YAl0.5Sc0.5O3/LaAlO3 heterostructure, pseudomorphic on CaTiO3(001) by an ML model of a dielectric-dependent hybrid + spin-orbit coupling (remark: this method failed a lab check) -> valence band offset of the first layer with respect to the second layer -0.10 eV
β-(In0.125Ga0.875)2O3/β-AlIn0.5Ga0.5O3 heterostructure, pseudomorphic on β-Al0.25Ga1.75O3(010) by an ML model of a dielectric-dependent hybrid + spin-orbit coupling (remark: this method failed a lab check) -> valence band offset of the first layer with respect to the second layer 0.01 eV
β-Al0.75In0.25GaO3/β-Al0.25In0.5Ga1.25O3 on β-In0.25Ga1.75O3(−201) by an ML model of a dielectric-dependent hybrid + spin-orbit coupling (remark: this method failed a lab check) -> valence band offset of the first layer with respect to the second layer -0.27 eV
β-Al0.25Ga1.75O3/β-Al0.5In0.5GaO3 on β-Al0.5Ga1.5O3(010) by an ML model of a dielectric-dependent hybrid + spin-orbit coupling (remark: this method failed a lab check) -> valence band offset of the first layer with respect to the second layer -0.23 eV
PbTiO3/PbTi0.25Ge0.75O3 heterostructure, pseudomorphic on CaHfO3(001) by an ML model of a dielectric-dependent hybrid + spin-orbit coupling (remark: this method failed a lab check) -> valence band offset of the first layer with respect to the second layer 0.21 eV
β-(Al0.75In0.25)2O3/β-AlGaO3 heterostructure, pseudomorphic on β-In0.25Ga1.75O3(001) by an ML model of a dielectric-dependent hybrid + spin-orbit coupling (remark: this method failed a lab check) -> valence band offset of the first layer with respect to the second layer -0.20 eV
Sr0.5Ca0.5Zr0.25Ti0.75O3/LaAl0.25Sc0.75O3 heterostructure, pseudomorphic on KTa0.5Sb0.5O3(001) by an ML model of a dielectric-dependent hybrid + spin-orbit coupling (remark: this method failed a lab check) -> valence band offset of the first layer with respect to the second layer -0.03 eV
Ba0.5Sr0.5Hf0.5Sn0.5O3/Ca0.5Pb0.5SnO3 heterostructure, pseudomorphic on LaInO3(001) by an ML model of a dielectric-dependent hybrid + spin-orbit coupling (remark: this method failed a lab check) -> valence band offset of the first layer with respect to the second layer -1.10 eV
SrZr0.25Sn0.75O3/CaZrO3 heterostructure, pseudomorphic on Ba0.5Ca0.5Hf0.75Ge0.25O3(001) by an ML model of a dielectric-dependent hybrid + spin-orbit coupling (remark: this method failed a lab check) -> valence band offset of the first layer with respect to the second layer -0.20 eV
KTaO3/Sr0.5Pb0.5Sn0.5Ge0.5O3 on LaAl0.25Sc0.75O3(001) by an ML model of a dielectric-dependent hybrid + spin-orbit coupling (remark: this method failed a lab check) -> valence band offset of the first layer with respect to the second layer -0.70 eV
BaHf0.5Ge0.5O3/PbTiO3 heterostructure, pseudomorphic on SrTiO3(001) by an ML model of a dielectric-dependent hybrid + spin-orbit coupling (remark: this method failed a lab check) -> valence band offset of the first layer with respect to the second layer -1.47 eV
KTaO3/K0.5Ag0.5SbO3 on GdScO3(001) by an ML model of a dielectric-dependent hybrid + spin-orbit coupling (remark: this method failed a lab check) -> valence band offset of the first layer with respect to the second layer -0.65 eV
SrHfO3/YGaO3 heterostructure, pseudomorphic on SrTiO3(001) by an ML model of a dielectric-dependent hybrid + spin-orbit coupling (remark: this method failed a lab check) -> valence band offset of the first layer with respect to the second layer -0.30 eV
NaTa0.5Sb0.5O3/CaTiO3 heterostructure, pseudomorphic on PbTiO3(001) by an ML model of a dielectric-dependent hybrid + spin-orbit coupling (remark: this method failed a lab check) -> valence band offset of the first layer with respect to the second layer -0.65 eV
Ba0.5Ca0.5HfO3/SrZrO3 heterostructure, pseudomorphic on LaScO3(001) by an ML model of a dielectric-dependent hybrid + spin-orbit coupling (remark: this method failed a lab check) -> valence band offset of the first layer with respect to the second layer 0.02 eV
Ba0.5Sr0.5Sn0.25Ge0.75O3/PbZr0.75Hf0.25O3 on PrScO3(001) by an ML model of a dielectric-dependent hybrid + spin-orbit coupling (remark: this method failed a lab check) -> valence band offset of the first layer with respect to the second layer -0.78 eV